Rough figures, taken from calculations and perturbed at random

crystal & space group & case & functional & remark & result \\
\hline
4H-SiC & P63mc & complex of O substituting for C and P occupying one Si site at nearest-neighbour separation & approximate HSE06 & - & transition level above valence band (+2/+1) 0.96 eV \\
sapphire (Al2O3) & - & magnesium replacing an aluminum atom next to a zinc atom occupying an aluminum site & approximate HSE06 & - & transition level above valence band (+1/0) 0.05 eV \\
HfZrO4 & Pc & W_Hf-Y_Hf pair, an ordered alloy & approximate HSE06 & some electrons of W_Hf–Y_Hf(-4) may be the host's own; some electrons of W_Hf–Y_Hf(-5) may be the host's own; W_Hf–Y_Hf(-5) may not be converged & transition level above valence band (-4/-5) 5.88 eV \\
monoclinic HfO2 & - & Ba on Hf's site next to Ti on Hf's site & approximate HSE06 & - & thermodynamic -2/-3 level above the valence band 4.04 eV \\
beta-Ga2O3 & - & single C atom replacing O next to Fe occupying one Ga site & approximate HSE06 & - & energy of the 0/-1 transition above the valence band top 3.03 eV \\
wurtzite GaN & P63mc & C_Ga-C_Ga complex & approximate HSE06 & - & thermodynamic charge transition level (+2/+1) from the valence band 1.91 eV \\
α-quartz SiO2 & - & nearest-neighbor pair of a Na atom at an interstitial site and a C atom occupying a Si site & approximate HSE06 & the host may rearrange around C_Si–Na_i(-1); the host may rearrange around C_Si–Na_i(-2); some electrons of C_Si–Na_i(-2) may be the host's own; C_Si–Na_i can rearrange into a lower defect & -1/-2 level relative to the VBM 7.54 eV \\
monoclinic ZrO2 & - & Nb_Zr-Sc_Zr complex & approximate HSE06 & - & transition level above valence band (0/-1) 4.14 eV \\